Estimates, from a fitted model

For each compound: ML-estimated Debye temperature [kelvins]; ML-estimated thermal conductivity [W/(m K)]; ML-estimated volume modulus [GPa]; ML-estimated formation enthalpy [eV atom⁻¹]
InBiTb is 170, 12, 54, -0.70
CeEr is 140, 10, 30.7, -0.06
EuFe2GeAs is 270, 3.6, 61, -0.58
Cu3C is 350, 30, 139, 0.35
V5Sn2Al is 380, 4.9, 136, -0.23
CoS3 is 480, 8, 92, -0.44
Nb0.52Ta0.48 is 250, 52, 179, -0.05
Fe4Ir2O is 310, 11, 205, -0.38